Machine-learned estimates follow: all values approximate what the named method would give, and none is a calculation or measurement. Some random noise has been added.

In this work, the defect-pair binding energy (all species neutral, positive for attraction) for substitutional Mo on the Ge site directly beside an extra S atom between lattice sites in germanium at the ML-predicted HSE06 level is 1.35 eV.
Our ML-predicted HSE06 estimate of the defect-pair binding energy for an extra Co atom between lattice sites as a nearest neighbour of Br on the Ge sublattice in SiGe, ordered as zinc blende (the real alloy is random) (remark: all defects neutral) is 1.7 eV.
What does ML-predicted HSE06 give for the defect binding energy (pair and separate parts all uncharged, positive means bound) of a pair of adjacent defects in SiGe (F-43m) comprising substitutional Ta on the Ge site and the V_Si defect? 2.4 eV.
ML-predicted HSE06 predicts the pair dissociation energy (energy needed to split the neutral pair into isolated neutral defects) for Ru occupying one Si site directly beside the Nb interstitial in SiGe, ordered as zinc blende (the real alloy is random) to be 1.74 eV.
We consider an interstitial F atom and Ba substituting for Si side by side in Si, for which the ML-predicted HSE06 binding energy (neutral pair relative to its separate neutral parts, positive if bound) is about 2.0 eV.
The ML-predicted HSE06 overall binding energy for a complex of one vacancy and two Be and one Bi on adjoining lattice sites in Si (remark: all defects neutral) is 5.4 eV.
The entry for interstitial Ti and W on the Ge sublattice side by side in Ge (Fd-3m) records the ML-predicted HSE06 binding energy (drop in energy from two distant neutral defects to one neutral pair) as about 2.4 eV.
Here the sequential binding energy (energy with which the preformed neutral cluster holds one further neutral interstitial) for the defect in silicon made by adding an extra Pd atom between lattice sites to the S2V complex is given by ML-predicted HSE06 as about 2.8 eV.
Entry for a cluster of three Te substituted next to a vacancy in silicon after capturing interstitial Ru: ML-predicted HSE06 interstitial trapping energy (energy before capture minus energy after, neutral charge states throughout) = 1.5 eV.
In ML-predicted HSE06, the defect binding energy (pair and separate parts all uncharged, positive means bound) associated with the 1NN complex of one Ni atom in place of a host Ge atom with one S atom in place of a host Ge atom in germanium is 1.95 eV.
The predicted defect-defect binding energy for one Sn atom in place of a host Si atom immediately neighbouring a single C interstitial in SiGe, ordered as zinc blende (the real alloy is random) (remark: all defects neutral), using ML-predicted HSE06, is 0.3 eV.
Property: trap binding energy (last interstitial only, all species neutral, positive if trapped); system: the defect in germanium made by adding an interstitial Cu atom to a vacancy decorated with two S on adjacent substitutional sites; ML-predicted HSE06 value: 2.23 eV.
Property: pair binding energy (energy of the isolated neutral defects minus that of the neutral pair); system: the Ta-on-Si substitution next to one Al atom in an interstitial position in SiGe (F-43m); ML-predicted HSE06 value: 1.89 eV.
With exchange and correlation described by ML-predicted HSE06, the capture energy (drop in energy on adding one neutral interstitial to the neutral cluster) for the Au_i defect bound to a monovacancy with one Te substituted in its first shell in Si is 5.2 eV.
For the neutral binding energy (referenced to the two isolated neutral defects, positive if pairing is favoured) of one vanadium atom in place of a host Si atom and Au on the Si sublattice on neighbouring sites in SiGe, ML-predicted HSE06 yields 1.64 eV.
The interstitial detachment energy (cost of moving the added interstitial far from the cluster, all species neutral) for a single Fe interstitial held at a vacancy with one Al on neighbouring lattice sites in Ge (Fd-3m), according to ML-predicted HSE06, is about 2.8 eV.
